Estimated by a model fitted to DFT

Formula  System  Functional  Remark  (2+/+) double donor level above the valence band [eV]
ferroelectric orthorhombic HfO₂  Na–La defect pair (Naᵢ–La_Hf)  surrogate HSE  shallow levels aren't counted  0.47